A fitted model's guesses for possibly hypothetical materials (not first-principles results):

Formula, Symmetry, System, Theory, VBM depth below vacuum [eV]
Al2Mg2Se5 (0001), "P-3m1, No. 164", -, ML-DFT (r2SCAN), 5.23
Au7Al8CsSe8S8 (11-21), "P-3, No. 147", -, ML-r2SCAN+rVV10, 5.62
BOYS (0001), "R-3, No. 148", -, ML-r2SCAN+rVV10, 4.83
K3YU2Se6, C2/m, (20-1) surface, ML-r2SCAN+rVV10, 2.27
C2H7MnO8P, P21/c, (010) surface, ML-r2SCAN+U, 5.37
MoK4O5 (100), "P4_2/mnm, No. 136", -, ML-DFT (r2SCAN), 3.25
Sc4Na2O7 (10-12), "P-31m, No. 162", -, ML-r2SCAN+rVV10, 5.13
Tl2Mn5Ti5O23 (111), "C2/m, No. 12", -, ML-r2SCAN+U, 6.92
Al2In4O9 (31-1), "C2/c, No. 15", -, ML-DFT (r2SCAN), 6.38
CuLiO2 (010), "C2/c, No. 15", -, ML-r2SCAN+U, 6.39
BaPSe, P21, (100) surface, ML-r2SCAN+rVV10, 4.10
Ba2SF2, P-3m1, (0001) surface, ML-DFT (r2SCAN), 4.62
Sn2TeO5, C2/c, (100) surface, ML-r2SCAN+rVV10, 5.61
InTl2S3, C2/m, (20-3) surface, ML-r2SCAN+rVV10, 5.11
barium carbonate (11-20), "P6_3cm, No. 185", -, ML-DFT (r2SCAN), 4.99
lanthanum disulfide (10-1), "P2_1/c, No. 14", -, ML-r2SCAN+rVV10, 4.81
Na3ZnIrF10, P21/c, (13-1) surface, ML-r2SCAN+rVV10, 7.14
Ba3Ge2O7 (100), "Cmc2_1, No. 36", -, ML-DFT (r2SCAN), 3.36
Hf3AlN5 (2-1-12), "P-31m, No. 162", -, ML-DFT (r2SCAN), 4.52
bismuth selenoiodide (10-11), "P3m1, No. 156", -, ML-r2SCAN+rVV10, 5.93
ZnHg5S6 (10-10), "P31m, No. 157", -, ML-DFT (r2SCAN), 5.79
Sc3AsSe3 (100), "I4_132, No. 214", -, ML-DFT (r2SCAN), 5.10
ThGa6Te8 (10-10), "P6_3/mmc, No. 194", -, ML-DFT (r2SCAN), 5.02
SnPdNa2Se4 (001), "I4/mcm, No. 140", -, ML-DFT (r2SCAN), 4.74